Approximate values from a learned model for possibly hypothetical materials (not calculations).

Compound & Symmetry & System & Theory & Remark & Result \\
\hline
amorphous SiO2/HfO2 with an oxide layer of 50% Ga and 50% Pr & - & - & ML-r²SCAN & a learned potential made the glass; this method failed a lab check; the HfO2 is largely crystalline & change in threshold voltage -0.33 V \\
glassy Al2O3-SiO2-HfO2 (molar ratio 40.8:31:28.2) & - & - & ML-r²SCAN with HSE06's shift & a learned potential made the glass; this method failed a lab check & estimated Tauc bandgap Eg 6.1 eV \\
P4/mbm Ta3B2(100) on R-3m RbLuS2(0001) & - & - & ML-r²SCAN+rVV10 with HSE06 band edges & this method failed a lab check & Schottky barrier height for electrons 2.9 eV \\
AuSnTb & P63mc, no. 186 & - & ML-r²SCAN & - & formation energy -0.9 eV per atom \\
BeSiAs2 & I-42d & - & ML-r²SCAN & - & direction-averaged phonon thermal conductivity of the isotopically pure crystal at 300 K from the Boltzmann transport equation with r2SCAN 130 W/mK \\
AgSb2 & Cm & - & ML-r²SCAN+rVV10 & - & formation energy 0.1 eV per atom \\
glassy HfO2-La2O3-Al2O3-BaO (molar ratio 78.9:10.3:4:6.9) & - & - & ML-r²SCAN+rVV10 & a learned potential made the glass & E_form -3.7 eV per atom \\
C26H34N4O10 & P-1 & - & ML-r²SCAN & - & direction-averaged phonon thermal conductivity of the isotopically pure crystal at 300 K from the Boltzmann transport equation with r2SCAN 1.6 W/mK \\
bismuth(0001) deposited on Ta-terminated ditantalum boride (001) (CuAl2 type) & - & - & ML-r²SCAN+rVV10 & this method failed a lab check & interface separation energy 2.0 J m-2 \\
ScGa/silicon(111) Schottky junction, with Ti segregation & - & - & ML-r²SCAN & - & specific interface energy γi 0.0 J m-2 \\
melt-quenched amorphous Hf78Si18Al4 & - & - & ML-r²SCAN & a learned potential made the glass; the modulus is about 15% above a fully relaxed glass's & Young modulus 121 GPa \\
AlBiSb2Se7Sr & P-4m2, no. 115 & - & ML-r²SCAN & without LO-TO splitting & highest optical phonon frequency at Γ 349 cm^-1 \\
gold(001) deposited on lanthanum oxyorthosilicate (−101) (X1 oxyorthosilicate type) & - & - & ML-r²SCAN+rVV10 with HSE06 band edges & - & Schottky barrier height for electrons 3.5 eV \\
Ba2F8Hf & Cm, no. 8 & temperature: 300 & ML-r²SCAN & - & direction-averaged phonon thermal conductivity of the isotopically pure crystal at 300 K from the Boltzmann transport equation with r2SCAN 1.1 W/mK \\
Pt(001) on Al2SiO5(101) (andalusite structure) & - & - & ML-r²SCAN+rVV10 with HSE06 band edges & - & Schottky barrier height for electrons 3.6 eV \\
LaCo2PaO6 & R-3 & - & ML-HSE & - & estimated energy gap 3.9 eV \\
Al0.875In0.125N–zinc oxide heterointerface grown on GaN(10−10) & - & - & ML-HSE06 + spin-orbit coupling & this method failed a lab check & conduction band offset (ZnO relative to In0.125Al0.875N) -0.9 eV \\
CaAg/indium phosphide (001) Schottky junction & - & - & ML-r²SCAN with HSE06 band edges & this method failed a lab check & Schottky barrier height for electrons -0.1 eV \\
P3121 GeO2(10-10) on Fm-3m MnSe(100) & - & - & ML-r²SCAN+rVV10 with HSE06 band edges & - & valence band offset (GeO2 relative to MnSe) -3.3 eV \\
sodium fluoride (100)/Zn2PN3(100) & - & - & ML-r²SCAN+rVV10 with HSE06 band edges & - & valence band offset (NaF relative to Zn2PN3) -4.2 eV \\
SrZn2BeO4 & C2 & - & ML-r²SCANh & without LO-TO splitting & highest optical phonon frequency at Γ 794 cm^-1 \\
ZrSi7Pd16O48 & P-31m & - & ML-r²SCAN & - & ε(0) 14 \\
YTh3As4 & Pm-3m & - & ML-r²SCAN & - & bulk modulus 101 GPa \\
Gd2O11Po4 & C2/c, no. 15 & - & ML-r²SCAN & - & estimated energy gap 3.1 eV \\